Estimates from a network trained on simulations for materials that may not exist:

ML-DFT (r2SCAN) gives Au₂In₄Nd (Pnma, No. 62) an energy of formation of -0.53 eV per atom.

ML-r2SCAN+rVV10 gives P-3m1 MgI2(0001) on P6/mmm NdGa2(0001) (remark: this method failed a lab check) a work of separation of 0.74 J/m².

ML-r2SCAN+rVV10 with HSE06 band edges gives Ta₃N₅(110) (Cmcm) with a PdF₄(110) (Fdd2) overlayer a valence offset (film less substrate) of -1.39 eV.

ML-r2SCAN+rVV10 with HSE06 band edges gives the Au(100)–ML Bi₂Se₃ interface (remark: this method failed a lab check) an electron barrier of -0.71 eV.

ML-DFT (r2SCAN) predicts that MnNi₆Rh (P4/mmm, No. 123) has a plasma frequency of 5.63 eV.

an ML model of a learned potential gives amorphous Si47La42Ta11 oxide a density of 4.81 g/cm³.

ML-r2SCANh gives Al₂Cu₂NiO₅ (Fd3̄m, No. 227) (remark: without LO-TO splitting) a top optical phonon of 795 cm⁻¹.

ML-r2SCAN with HSE06 band edges gives Si on Al's site in Be5Al6O14 (P21/c) (remark: further charges may be stable) a transition level above valence band (+1/0) of 6.69 eV.